Estimates, from a fitted model

Columns: ML-estimated cell parameter a [Å]; ML-estimated formation enthalpy [eV/atom]; ML-estimated heat conductivity [W m⁻¹ K⁻¹]; ML-estimated linear thermal expansion coefficient [10⁻⁶ K⁻¹]; ML-estimated shear modulus [GPa]
Rh0.68Co0.32Se2 (P-3m1), 5.508 -0.46 3.17 12.2 38
Ca2NiSO6 (Fm-3m), 6.96 -2.4 3.08 12.4 52
Ba0.79Sr0.21MoO4 (I41/a), 5.610 -2.7 3.14 11.7 28
Sm4Se3Ge2O7 (I41/amd), 9.53 -2.8 2.42 10.1 49
LiZnBN2 (I4/mmm), 4.225 -0.75 7.8 10.5 34
Ba4In4SnSe12 (P-421c), 9.85 -1.3 0.57 13.0 17
Zr0.106Ti0.9408Nb0.0192Al0.934 (P4/mmm), 3.314 -0.40 23.6 10.6 67
LaGeRu (P4/nmm), 4.259 -0.70 10.5 11.2 40
Na2PtF6 (P-3m1), 5.080 -2.3 1.85 28.7 17
Rh3Sb (P-3c1), 5.094 -0.32 16.1 11.2 73
SrFeBi (P63/mmc), 4.530 -0.41 1.93 17.0 25
Ba2FeS3F (P4/nmm), 6.39 -2.2 1.50 14.5 23
La3Cu4N4O2 (I4/mmm), 4.047 -1.3 2.77 12.2 57
Co0.62Mn0.38Cr2O4 (Fd-3m), 8.83 -2.2 6.6 6.9 76
K8ZnPb10 (P4/nnc), 11.74 -0.26 0.66 33.3 7.6
KLa2Au4 (I4/mcm), 8.87 -0.69 11.5 21.7 16
Ti0.5Hf0.5C0.33N0.58 (Fm-3m), 3.552 -1.6 25.8 7.4 180
NbCdNO2 (I4/mcm), 5.001 -1.7 2.79 8.0 70
EuCuPO (P4/nmm), 3.919 -1.8 2.87 14.3 45
Ag3PSe4 (I-43m), 7.76 -0.17 0.329 14.5 11
CuGe1.97Sr0.03P3 (F-43m), 6.022 -0.14 8.2 7.9 49
Mn7Mo6 (R-3m), 4.928 -0.02 11.4 11.4 90
NiAsN (P213), 5.284 -0.06 12.6 10.2 90
SnH2 (P42/mnm), 5.357 0.19 8.4 22.4 10